Estimated by a model fitted to DFT

- nickel(110) deposited on titanium aluminide (101): ML-predicted r2SCAN+rVV10 interfacial work of separation 4.9 J m-2
- LiZn(110) deposited on nickel disilicide (110): ML-predicted r2SCAN+rVV10 interfacial work of separation 2.2 J m-2
- Pm-3m YZn(100) on Pnma Cr3C(001): ML-predicted r2SCAN+rVV10 interfacial work of separation 3.8 J m-2
- scandium trialuminide (100) deposited on tungsten diselenide (0001): ML-predicted r2SCAN+rVV10 (remark: this method failed a lab check: work of separation) interfacial work of separation 0.5 J m-2
- Pnnm RuSb2(010) on Pnnm RuAs2(101): ML-predicted r2SCAN+rVV10 interfacial work of separation 2 J m-2
- P63/mcm Zr5Si3(0001) on P-3m1 BaMg2Sb2(0001): ML-predicted r2SCAN+rVV10 (remark: this method failed a lab check: work of separation) interfacial work of separation 2.4 J m-2
- Amm2 BaTiO3(100) on Immm K2PtS2(011): ML-predicted r2SCAN+rVV10 interfacial work of separation 0.6 J m-2
- NbRh₃(100) deposited on ErMg(111): ML-predicted r2SCAN+rVV10 interfacial work of separation 4 J m-2